Estimates from a network trained on simulations for real and hypothetical materials

crystal; symmetry; method; total (electronic + ionic) dielectric constant
Cu5MnCl12; C2/m; ML-PBEsol+U; 7.3
HoBeAlAg₂Te₅; P3̄m1, No. 164; ML-r2SCAN and r2SCAN+rVV10; 14.2
Li2MgSiSb2TeSe; P1; ML-r2SCANh; 11.2
LuScF₆; Fmmm, No. 69; ML-r²SCAN; 7.1
Ni₃SrSn₄O₁₂; Pmmm, No. 47; ML-r²SCAN; 15.9
KFeGe2O6; C2/c; ML-r2SCAN+U and HSE06; 9.5
K₂TaO₃F; I4mm, No. 107; ML-r²SCAN; 20.1
InF₃ (indium(III) fluoride); R3̄c, No. 167; ML-r2SCAN+U and HSE06; 5.89